Surrogate-model predictions

Crystal	Space group	System	Method	Result
cubic BN	-	Al on B's site next to Ga on N's site	ML-estimated HSE06	energy gain upon Al_B(0) + Ga_N(+4) → Al_B–Ga_N(+4) 0.68 eV
SiGe, ordered as zinc blende (the real alloy is random)	-	Zn on Ge's site next to interstitial H	estimated HSE06	defect-pair binding energy for Zn_Ge(-2) + H_i(+1) → Zn_Ge–H_i(-1) 1.21 eV
zinc-blende GaAs	-	nearest-neighbour configuration of Sn occupying one Ga site and one Se atom in place of a host As atom	ML-HSE06	binding energy (attraction positive) for Se_As(+1) + Sn_Ga(+1) + 2 e⁻ → Se_As–Sn_Ga(0) 0.16 eV
cubic Y2O3	-	aluminum atom occupying an yttrium site paired with a Cl_O substitution	ML-estimated HSE06	binding energy (positive if they attract) (Al_Y(0) + Cl_O(0) → Al_Y–Cl_O(0)) 1.28 eV
hafnon, HfSiO4	-	Mg on Si's site next to N on O's site	ML-predicted HSE06	binding energy (positive if they attract) (Mg_Si(-1) + N_O(0) → Mg_Si–N_O(-1)) 1.52 eV
ferroelectric orthorhombic HfO2	-	As on Hf's site next to Ti on Hf's site	surrogate HSE06	binding energy for all-neutral constituents 0.3 eV
bixbyite In2O3	-	Fe interstitial beside substitutional Re on the In sublattice	surrogate HSE06	defect-pair binding energy for Re_In(+4) + Fe_i(+2) → Re_In–Fe_i(+6) -2.38 eV
4H-SiC	P63mc	In occupying one Si site in the first coordination shell of substitutional Te on the Si site	ML-HSE06	association energy for In_Si(-1) + Te_Si(+2) → In_Si–Te_Si(+1) 0.81 eV
2H-MoS2	P63/mmc	tellurium in place of one sulfur atom beside substitutional chlorine on the sulfur sublattice	surrogate HSE06	equilibrium binding energy at the valence band's top 0.02 eV
zinc-blende InP	F-43m	single H interstitial immediately neighbouring one Na atom in an interstitial position	surrogate HSE06	binding energy (positive if they attract) (Fermi level at the valence band's top) -0.22 eV
alpha-quartz SiO2	P3221	C on Si's site next to Ca on Si's site	ML-predicted HSE06	association energy for C_Si(0) + Ca_Si(-1) → C_Si–Ca_Si(-1) 1.54 eV
wurtzite BeO	-	F_i interstitial beside substitutional Y on the Be sublattice	ML-predicted HSE06	binding energy, neutral complex from neutral partners 7.84 eV
monoclinic ZrO2	-	nearest-neighbor pair of a Be interstitial and C substituting for Zr	estimated HSE06	binding energy (positive if they attract) (C_Zr(-3) + Be_i(0) → C_Zr–Be_i(-3)) 3.49 eV
rhombohedral LaAlO3	R-3c	Sc in place of one La atom next to interstitial Fe	estimated HSE06	fixed-charge binding energy for Sc_La(0) + Fe_i(+4) → Sc_La–Fe_i(+4) 0.87 eV
diamond cubic Si	-	Fe_i interstitial next to an extra, interstitial Mn atom	surrogate HSE06	pair binding energy (Fe_i(0) + Mn_i(+1) → Fe_i–Mn_i(+1)) 0.63 eV
β-Ga2O3	C2/m	interstitial C next to interstitial Li	estimated HSE06	binding energy of the complex formed via C_i(0) + Li_i(+1) → C_i–Li_i(+1) 0.44 eV
InGaZnO4	P2/m	nearest-neighbour configuration of Hf on the Ga sublattice and a single B atom replacing In, an ordered alloy	ML-estimated HSE06	Fermi-level-dependent binding energy at the valence band's top 0.04 eV
rock-salt MgO	-	interstitial Mn next to interstitial Ni	ML-estimated HSE06	binding energy (attraction positive) for Mn_i(0) + Ni_i(0) → Mn_i–Ni_i(0) 0.55 eV
ceria (CeO2)	-	first-neighbour pair formed by P at a site normally held by O and one Cu atom in place of a host Ce atom	surrogate HSE06	binding energy (positive if they attract) (between neutral defects) 5.15 eV
corundum (Al2O3)	-	Co atom at an interstitial site beside Mg in place of one Al atom	ML-predicted HSE06	binding energy evaluated at the valence band's top 0.74 eV
HfZrO4	Pc	P_Zr substitutional defect immediately neighbouring the Y_Hf substitutional defect, an ordered alloy	estimated HSE06	binding energy (positive if they attract) (P_Zr(-1) + Y_Hf(-1) → P_Zr–Y_Hf(-2)) 0.11 eV
beta-Si3N4	-	Ge incorporated on the Si sublattice next to vanadium at an interstitial site	ML-estimated hybrid DFT (HSE06)	binding energy of the complex for (Ge_Si-vanadium_i)^{-} from Ge_Si^{0} + vanadium_i^{-} (positive = bound) 1.71 eV
wurtzite GaN	-	complex of a single Ag atom replacing Ga and Be at an interstitial site at nearest-neighbour separation	estimated HSE06	reaction energy gain for Ag_Ga(-2) + Be_i(+2) → Ag_Ga–Be_i(0) 2.86 eV
litharge-type SnO	-	nearest-neighbor pair of substitutional Nb on the Sn sublattice and In at a Sn site	ML-estimated HSE06	reaction energy gain for In_Sn(-1) + Nb_Sn(+1) → In_Sn–Nb_Sn(0) 0.27 eV